Neural-network predictions.

Crystal & Space group & Case & Functional & Remark & Result \\
\hline
Cu3Au(111) on top of ZrO2-terminated BaZrO3(001) & - & - & ML-r2SCAN+rVV10 & this method failed a lab check & work of separation 1.04 J/m^2 \\
La2Sn4SbAs3 & P-4m2, No. 115 & - & ML-r2SCAN & - & shear elastic modulus 16.8 GPa \\
La2CoFeO6 & C2/m, No. 12 & temperature: 300 K & ML-r2SCAN+U & - & isotope-pure lattice thermal conductivity (LTC) 4.1 W/m-K \\
Y(0001) on Bi2O3(010) (bismite structure) & - & - & ML-r2SCAN+rVV10 & this method failed a lab check & work of separation 3.98 J/m^2 \\
CuInTl4S8 & F-43m, No. 216 & - & ML-r2SCAN & without LO-TO splitting & highest Γ-point phonon frequency 322 cm⁻¹ \\
Zr5Ge3 & I4/mcm, No. 140 & - & ML-r2SCAN & - & estimated energy gap 0.00 eV \\
interface between a-Hf0.5Sr0.5O1.29N0.14 and InAs & - & - & ML-r2SCAN with hybrid band edges & a learned potential made the glass; this method failed a lab check & CBO (Hf0.5Sr0.5O1.29N0.14 relative to InAs) 3.13 eV \\
BaPd6Ag6 & Immm & - & ML-r2SCAN & - & free-carrier plasma frequency 4.13 eV \\
Zn2Ag2Bi2Sb & P-6m2, No. 187 & - & ML-HSE06 & - & estimated energy gap 0.00 eV \\
InS(100) [Pnnm]/Na3As(0001) [P6_3/mmc] heterointerface & - & - & ML-r2SCAN+rVV10 with HSE06 band edges & - & valence-band edge of InS above that of Na3As -1.92 eV \\
CdSe/Zn0.5625Cd0.4375Te on CdTe(001) & - & - & ML-HSE06 + SOC & this method failed a lab check & conduction-band edge of Zn0.5625Cd0.4375Te above that of CdSe 0.85 eV \\
amorphous Si-Se (39 at.% Se, balance Si) & - & - & an ML model of a learned potential & - & mass density (ρ) 3.29 g/cm3 \\
Ni8Ge2P & Immm & - & ML-r2SCAN & - & shear elastic modulus 69 GPa \\
Y2Zn4Ga5Ru & Amm2, No. 38 & - & ML-r2SCAN & - & shear elastic modulus 50 GPa \\
Ag2CuSbS4 & I-4, No. 82 & (1 0 3) face & ML-r2SCAN+rVV10 & - & ionization energy 5.51 eV \\
KScO2 & Pna2_1, No. 33 & (0 1 0) face & ML-r2SCAN & - & surface energy σ 0.94 J/m^2 \\
Ca2SCl2 & R-3m & - & ML-r2SCAN and r2SCAN+rVV10 & - & static relative permittivity 7.0 \\
Ag2SSb & Cm & (010) surface & ML-r2SCAN & - & oxygen adsorption energy calculated with the r²SCAN functional 1.34 eV \\
DyS & P6_3/mmc, No. 194 & (0001) face & ML-r2SCAN & - & vacuum work function 4.31 eV \\
Sr2YAg & P4mm, No. 99 & - & ML-r2SCAN & - & free-carrier plasma frequency 2.46 eV \\
interface between PdBi2 and Ga2AsSb(110) & - & - & ML-r2SCAN & - & energy per unit interface area 0.56 J/m^2 \\
Hf6TiNi3GeRu5 & P4mm, No. 99 & - & ML-r2SCAN & - & free-carrier plasma frequency 2.70 eV \\
largely disordered BiSr/a-Al2O3, with 7 interfacial O atoms per nm² & - & - & ML-r2SCAN & a learned potential made the glass & work of adhesion W_ad for rigid separation 2.56 J/m^2 \\
non-crystalline Al$_{0.77}$La$_{0.23}$O$_{x}$N$_{y}$ (N/(N+O) = 0.47) & - & - & ML-r2SCAN & a learned potential made the glass & dielectric constant κ (static) 14.3 \\
ScGaSiO5 & Pnma, No. 62 & oxygen vacancy diffusion, ion charge: -2, path: the easiest & ML-HSE06 on a learned potential's paths & - & migration barrier E_m 0.73 eV \\
SrY2O4 & Pnma & O migration by the vacancy mechanism, charge: -2, path: the easiest & ML-HSE06 on a learned potential's paths & - & migration barrier E_m 0.60 eV \\
Cu2NiF6 & Pnnm, No. 58 & - & ML-r2SCAN and HSE06 & - & static relative permittivity 5.33 \\
TbBi2O4Cl & P4/mmm & at 300 K & ML-r2SCAN & - & isotope-pure lattice thermal conductivity (LTC) 6.8 W/m-K \\
P42/mnm V8N(100) on F-43m GaSb(100) & - & - & ML-r2SCAN+rVV10 & this method failed a lab check & work of separation 3.09 J/m^2 \\
amorphous Sb54As19Se27 & - & - & ML-r2SCAN+rVV10 & a learned potential made the glass & formation energy per atom (E_form) 0.00 eV per atom \\
Hf2TaW3 & P6_3/mmc, No. 194 & (10-13) face & ML-r2SCAN & - & surface energy σ 3.07 J/m^2 \\
Ag2BeSnSe4 & I-4 & Be vacancy & ML-r2SCAN with HSE06 band edges & further charges may be stable & acceptor level (0/−) above E_v 0.42 eV \\